Estimates for ideal, clean interfaces

ML-predicted r2SCAN+rVV10 predicts that Cu(111) covered by ScPd3(110) has a separation work of 3.2 J m⁻².
ML-predicted r2SCAN+rVV10 gives LiI(110) covered by Ag(100) (remark: this method failed a lab check: work of separation) a separation work of 0.5 J m⁻².
ML-predicted r2SCAN+rVV10 predicts that P-6m2 NbN(10-11) on Pm-3m CuAu3(110) has a separation work of 3.3 J m⁻².
ML-predicted r2SCAN+rVV10 gives I4/mmm Sr4P2O(101) on P63mc AlN(11-20) a separation work of 1.6 J m⁻².
ML-predicted r2SCAN+rVV10 gives P213 PdGa(100) on I4/mmm Ba2HfS4(001) (remark: this method failed a lab check: work of separation) a separation work of 1.2 J m⁻².
ML-predicted r2SCAN+rVV10 predicts that Pm-3m Sc3InN(100) on P63/mmc Os(0001) has a separation work of 3.7 J m⁻².
ML-predicted r2SCAN+rVV10 predicts that MoB(001) covered by NbP(001) has a separation work of 4.6 J m⁻².
ML-predicted r2SCAN+rVV10 gives R-3m NiCl2(0001) on Pnnm RuP2(101) a separation work of 0.3 J m⁻².
ML-predicted r2SCAN+rVV10 gives Ta2O5(100) covered by SrMg2Sb2(0001) a separation work of 0.8 J m⁻².
ML-predicted r2SCAN+rVV10 predicts that Fm-3m Pd(100) on Im-3m K(111) has a separation work of 1.5 J m⁻².
ML-predicted r2SCAN+rVV10 gives ZnO(11-20) covered by Co2FeSi(110) (remark: this method failed a lab check: work of separation) a separation work of 2.2 J m⁻².
ML-predicted r2SCAN+rVV10 predicts that Pnnm PtGe2(101) on P4/nmm BaHfN2(001) (remark: this method failed a lab check: work of separation) has a separation work of 1 J m⁻².
ML-predicted r2SCAN+rVV10 gives Co(0001)/SrHfO3(001) (remark: this method failed a lab check: a work of adhesion's change between two substrates) an ideal work of separation (W_sep) of 1.6 J m⁻².
ML-predicted r2SCAN+rVV10 predicts that Co2MnSi(111) covered by Ti3InN(111) has a separation work of 4.3 J m⁻².
ML-predicted r2SCAN+rVV10 gives TiSb2(110) covered by ThN(111) a separation work of 2.4 J m⁻².
ML-predicted r2SCAN+rVV10 gives CaAg(010) covered by Ni2B(110) a separation work of 2.6 J m⁻².